Q: What does ML-DFT (r2SCAN) give for Ag2RuF6 (space group C2/m) (remark: without LO-TO splitting)?
A: The ω_max(Γ) is 587 cm⁻¹.

Task: estimate the ML-r²SCAN+U result for Gd2MoO5 (space group C2) (remark: without LO-TO splitting).
Answer: ω_max(Γ) 734 cm⁻¹

Q: What does ML-r²SCAN0 give for Lu2SiO5 (space group Cmcm) (remark: without LO-TO splitting)?
A: The ω_max(Γ) is 974 cm⁻¹.

Q: What does ML-DFT (r2SCAN) give for K2S2O7 (space group C2/c) (remark: without LO-TO splitting)?
A: The ω_max(Γ) is 1294 cm⁻¹.